Estimates, from a fitted model

ML-estimated fundamental gap [eV]:
Tl0.85Cs0.15Pb2Cl5 is 4.0
Ge₀.₂Sn₀.₈S₂ is 2.7
Ni₀.₈Fe₀.₂O is 3.4
Cs1 Gd1 Se2 is 3.1
Mn4 P3 Rb1 (space group #123) is 0.9
BaBrI₀.₉₉Sn₀.₀₁ is 5.4
P0.0912As0.0048Ge0.882Sn0.022 is 0.77
La₂Mn₁.₇Mg₀.₃Se₂O₃ (space group #139) is 1.6
Ba₀.₉Sr₀.₁La₂S₄ is 2.9
Rh1 S6 Y1 Zn3 is 1.7
Ga1 K1 Te2 is 1.6
Ca₀.₉₅Ba₀.₀₅ZnSO is 3.9
Ba1 Hg1 La2 S5 is 2.4
K9 P4 S16 Y1 is 3.3
IrSb₀.₅Gd₀.₅S is 1.1
Dy₂S₂.₅₅Se₀.₄₅ is 2.5
H1 K1 Nd2 O3 is 4.1
Mn1 Nd4 O1 S6 is 2.2
Cd7 Mg1 O8 is 2.7
Ba2 O6 Os1 Ru1 is 0.14
Sb₂S₀.₁Se₂.₉ (space group #62) is 1.2
YOCl0.76I0.24 (space group P4/nmm) is 5.4
Cr₀.₁In₁.₉CoSe₄ is 1.2
K6 O25 Se2 W6 (space group #5) is 3.7
Ca1 O7 P2 Tl2 is 4.3
Bi2 Na2 Rb2 Te5 is 0.77
CuZrS3 (space group P42/mnm) is 1.3
Ge2 Hg1 Na2 S6 is 2.7
Ga2 O7 Ru2 is 0.71
Sb₀.₂P₁.₈Pt is 0.46
Ge2 Nb2 O7 is 2.6
K₄Sr₀.₉₈Ca₀.₀₂Mo₃O₁₂ is 4.2